Rough figures, taken from calculations and perturbed at random.

The entry for the TlZr/amorphous HfO2 interface (remark: a learned potential made the glass) records the approximate r2SCAN unrelaxed Wad as 1.6 J/m^2.
The approximate r2SCAN result for the intergranular segregation free energy of Bi in the Ni matrix (T = 550 K) is -1.0 eV.
Going by approximate HSE06, the E_bind (energy released on pairing) for neutral pair from neutral constituents for Al on Si's site next to Si on N's site in beta-Si3N4 (P63/m) should be 2.92 eV.
Within approximate r2SCAN with HSE06 band edges, the p-type barrier height for O-terminated diamond(001) contacted by ScSb (remark: this method failed its lab check) comes to about 2.14 eV.
Within the approximate HSE06 approximation, the energy barrier for migration along [0 0 1] for diffusion of the Hf_Ti-V_Ti complex in rutile TiO2 (#136, q = -4) takes the value about 2.7 eV.
